Estimates for ideal, clean interfaces

- Be(0001) on MgB-ended MgB2(10−14) (aluminium diboride structure): ML-r2SCAN+rVV10 (remark: this method has passed no lab check, and failed one on pairs that react) ideal work of separation 2.41 J m⁻²
- hexagonal NbB₂(101̄1)/orthorhombic PtGe₂(110): ML-r2SCAN+rVV10 ideal work of separation 1.6 J m⁻²
- cubic HfMo₂(100)/triclinic HfZrO₄(001) [baddeleyite (001)]: ML-r2SCAN+rVV10 (remark: this method failed a lab check: work of separation) ideal work of separation 2.97 J m⁻²
- Hf(0001)/KBr(001) interface: ML-r2SCAN+rVV10 (remark: this method failed a lab check: a work of adhesion's change between two substrates) ideal work of separation 0.51 J m⁻²